Estimated by a model fitted to DFT

When the Ga_O-Li_Ga pair in monoclinic Ga2O3 is calculated with surrogate HSE06, the binding energy (positive if they attract) (between neutral defects) is 5.21 eV.